Estimates for ideal, clean interfaces

Task: estimate the ML-predicted r²SCAN+rVV10 result for Pbcn W2C(101) on P-3m1 PtTe2(0001).
Answer: work of separation W<sub>sep</sub> 2.23 J m⁻²

Task: estimate the ML-predicted r²SCAN+rVV10 result for P6/mmm YCu5(0001) on Pm-3m FeNi3(111).
Answer: work of separation W<sub>sep</sub> 3.86 J m⁻²

Task: estimate the ML-predicted r²SCAN+rVV10 result for Ia-3 Ho<sub>2</sub>O<sub>3</sub>(110) covered by Pm-3m ErMg(110) (remark: this method failed a lab check: work of separation).
Answer: work of separation W<sub>sep</sub> 2.36 J m⁻²

Q: What does ML-predicted r²SCAN+rVV10 give for P4<sub>2</sub>/mnm CrO<sub>2</sub>(100) covered by Fm-3m Rh(100)?
A: The work of separation W<sub>sep</sub> is 2.19 J m⁻².

Q: What does ML-predicted r²SCAN+rVV10 give for Pnma Co<sub>2</sub>Si(001) covered by Pnma TiSi(001)?
A: The work of separation W<sub>sep</sub> is 3.42 J m⁻².

Task: estimate the ML-predicted r²SCAN+rVV10 result for Pm-3n V<sub>3</sub>Sb(111) covered by P6<sub>3</sub>/mmc Tm(10-11).
Answer: work of separation W<sub>sep</sub> 3.25 J m⁻²

Q: What does ML-predicted r²SCAN+rVV10 give for R3m InSe(0001) covered by Fd-3m LuRh<sub>2</sub>(111) (remark: this method failed a lab check: work of separation)?
A: The work of separation W<sub>sep</sub> is 1.7 J m⁻².

Q: What does ML-predicted r²SCAN+rVV10 give for Pm-3m VRh<sub>3</sub>(100) covered by Pm-3m ErMg(100)?
A: The work of separation W<sub>sep</sub> is 4.33 J m⁻².

Q: What does ML-predicted r²SCAN+rVV10 give for P21/c ZrO2(111) on Fd-3m Ge(100)?
A: The work of separation W<sub>sep</sub> is 0.79 J m⁻².

Task: estimate the ML-predicted r²SCAN+rVV10 result for Pd(001) deposited on TaN(10−11) (ε-TaN structure) (remark: this method has passed no lab check, and failed one on pairs that react).
Answer: work of separation W<sub>sep</sub> 3.63 J m⁻²

Q: What does ML-predicted r²SCAN+rVV10 give for Fm-3m Rb<sub>2</sub>O(111) covered by C2/c Y<sub>2</sub>SiO<sub>5</sub>(11-1)?
A: The work of separation W<sub>sep</sub> is 1.33 J m⁻².

Q: What does ML-predicted r²SCAN+rVV10 give for P63/mcm Zr5Si3(10-10) on Cmc21 Ge2ON2(110) (remark: this method failed a lab check: work of separation)?
A: The work of separation W<sub>sep</sub> is 3.32 J m⁻².

Q: What does ML-predicted r²SCAN+rVV10 give for P21/c SrBiO3(010) on P21/m TiS3(10-1)?
A: The work of separation W<sub>sep</sub> is 0.83 J m⁻².

Task: estimate the ML-predicted r²SCAN+rVV10 result for Cmc2<sub>1</sub> WP<sub>2</sub>(111) covered by Pm-3m FeRh(100).
Answer: work of separation W<sub>sep</sub> 4.09 J m⁻²

Q: What does ML-predicted r²SCAN+rVV10 give for CuAu(101) deposited on W<sub>2</sub>C(111) (ζ-Fe2N type) (remark: this method has passed no lab check, and failed one on pairs that react)?
A: The work of separation W<sub>sep</sub> is 2.97 J m⁻².

Q: What does ML-predicted r²SCAN+rVV10 give for Pnma MoGe<sub>2</sub>(100) covered by P6<sub>3</sub>/mcm Ti<sub>5</sub>Si<sub>3</sub>(10-10)?
A: The work of separation W<sub>sep</sub> is 3.81 J m⁻².

Task: estimate the ML-predicted r²SCAN+rVV10 result for P2<sub>1</sub>/c La<sub>2</sub>SiO<sub>5</sub>(010) covered by Aea2 Si<sub>2</sub>CN<sub>4</sub>(100).
Answer: work of separation W<sub>sep</sub> 1.53 J m⁻²

Q: What does ML-predicted r²SCAN+rVV10 give for F-43m SiC(110) covered by Pnma PbCl<sub>2</sub>(001)?
A: The work of separation W<sub>sep</sub> is 0.88 J m⁻².

Task: estimate the ML-predicted r²SCAN+rVV10 result for I4<sub>1</sub>/amd ThCl<sub>4</sub>(101) covered by Fm-3m TiN(100) (remark: this method failed a lab check: work of separation).
Answer: work of separation W<sub>sep</sub> 0.45 J m⁻²

Q: What does ML-predicted r²SCAN+rVV10 give for R-3m PdCoO2(01-15) on I-42m Zr3GeO8(001) (remark: this method failed a lab check: work of separation)?
A: The work of separation W<sub>sep</sub> is 1.67 J m⁻².

Q: What does ML-predicted r²SCAN+rVV10 give for P63/mmc Ho(0001) on Fm-3m DyH2(111)?
A: The work of separation W<sub>sep</sub> is 1.96 J m⁻².

Task: estimate the ML-predicted r²SCAN+rVV10 result for P4/mmm TaRu(101) covered by P4<sub>2</sub>/mnm CrO<sub>2</sub>(101).
Answer: work of separation W<sub>sep</sub> 4.03 J m⁻²

Task: estimate the ML-predicted r²SCAN+rVV10 result for P3<sub>1</sub>21 GeO<sub>2</sub>(10-11) covered by I-42d AgAlTe<sub>2</sub>(110).
Answer: work of separation W<sub>sep</sub> 1.17 J m⁻²

Q: What does ML-predicted r²SCAN+rVV10 give for Sr(111) on Ta-ended TaN(10−12) (tungsten carbide structure) (remark: this method has passed no lab check, and failed one on pairs that react)?
A: The work of separation W<sub>sep</sub> is 1.83 J m⁻².